Surrogate-model predictions

estimated HSE06 hybrid DFT predicts that Mg on Hf's site next to interstitial O in monoclinic HfO2 in P21/c (remark: shallow levels aren't counted) has a transition level above valence band (-2/-4) of 3.04 eV.